Estimates, from a fitted model

# ML-estimated elastic stiffness constant C33 [GPa]; ML-estimated bulk modulus B [GPa]; ML-estimated enthalpy of formation [eV/atom]
Zn3Bi1.8Sb0.2 [No. 164]: 80, 49, -0.04
CrMgBa3S7: 80, 47, -1.7
YNb6Cd0.03Sn5.97: 250, 120, -0.37
W0.85S0.15O2: 240, 140, -2.0
Rb8Ir0.8Ru0.2S6: 39, 20, -1.1
Tm0.98Tb0.02: 80, 45, -0.09
AgReS4: 71, 41, -0.32
MgAs [No. 194]: 100, 52, -0.59